Note: every value here is a machine-learned estimate of the named method's result; none was calculated or measured. Some random noise has been added.

With ML-estimated r2SCAN, the film-substrate work of separation (including relaxation, with the impurity remaining on the surface where it is more stable) for Ca-terminated CaTiO₃(010) (orthorhombic perovskite type) coated with Ag(111), with a sheet density of 6.9e14 C atoms per cm² at the boundary (remark: not checked against measurements) is 0.6 J/m2.
Method: ML-estimated r2SCAN; property: interface segregation energy; structure: C on a host lattice site at the boundary between Si₃Ge(001) and a film of a-Ga₂O₃ (remark: an idealized interface; a learned potential made the glass); value: -1.3 eV.
For the interfacial segregation energy (energy at the preferred interface site, taking the semiconductor interior as zero) of the Sr₅Ge₃ (relaxed from COD 8101451)/Si(110) interface with a single Bi atom replacing Si (remark: an idealized interface), ML-estimated r2SCAN yields -2.0 eV.
For NbC(110) (rock salt type) covered first with 1.1e15 Cl atoms per square centimetre and then with Au(111) (remark: not checked against measurements), the ML-estimated r2SCAN work of separation (relaxed separated slabs minus the joined interface, per unit area, with the impurity on its preferred side) is about 0.66 J/m2.
This section concerns a vacancy on the oxygen sublattice adjacent to interstitial lithium in cassiterite (stannic oxide), whose binding energy (positive if they attract) (between neutral defects) in ML-estimated HSE06 is 0.16 eV.
According to ML-estimated HSE06, the association energy for neutral pair from neutral constituents (energy released on pairing) for In on Zr's site next to interstitial Co in monoclinic ZrO2 (P21/c) equals 4.4 eV.
The ML-estimated r2SCAN number for the relaxed work of separation (impurity left on the energetically preferred surface) of Nb(110) deposited over N at an areal density of 11.4 nm^-2 on Ta-terminated TaN(0001) (tungsten carbide structure) (remark: not checked against measurements) is 5.4 J/m2.
The ML-estimated r2SCAN value of the bulk-to-interface transfer energy (dopant energy at the best interface site minus that in the semiconductor) for the Sb_Si substitutional defect at the SiGe(110) face beneath a layer of V₅Si₃ (remark: an idealized interface) is -0.6 eV.
ML-estimated HSE06 binding energy Eb (neutral defects, positive means attraction) for interstitial Cl next to interstitial Ru in diamond cubic Si (Fd-3m): 0.53 eV.
For PdGa on Si(110) with Pt at an interstitial site at the interface (remark: an idealized interface), we find the ML-estimated r2SCAN dopant segregation energy to be -2.2 eV.
Within the ML-estimated r2SCAN approximation, the segregation energy (minimum dopant energy over interface sites minus its energy within the semiconductor) for the Bi_Si substitutional defect at the buried interface of Zn-covered Si(111) (remark: an idealized interface) takes the value -1.70 eV.
When N on Se's site next to Sb on W's site in 2H-WSe2 (P63/mmc) is treated with ML-estimated HSE06, the pair binding energy (neutral pair from neutral constituents, positive = bound) is 0.65 eV.
For a system consisting of the Cl_O–Ge_Zr pair in monoclinic zirconia, the ML-estimated HSE06 association energy (positive means attraction) for neutral pair from neutral constituents is 1.8 eV.
Evaluating the relaxed film-substrate work of separation for the TiN(001)/Nb₂O₅(111) (B-type pentoxide type) interface with a sheet density of 7.9e14 F atoms per cm² (remark: this method failed a lab check: a work of adhesion's change between two substrates) with ML-estimated r2SCAN+rVV10 gives 0.9 J/m2.
For an adsorbed Co atom as a nearest neighbour of Bi occupying one Mo site in ML MoS₂, the neutral-pair binding energy at the ML-estimated HSE06 level of theory is 3.50 eV.
With ML-estimated r2SCAN+rVV10, the relaxed film-substrate work of separation for a layer of Ag(111) on a substrate of ZrN(001) (rock salt type) with H at a dose of 8.6e14 cm^-2 sandwiched between them (remark: this method has passed no lab check, and failed one on pairs that react) is 1.7 J/m2.
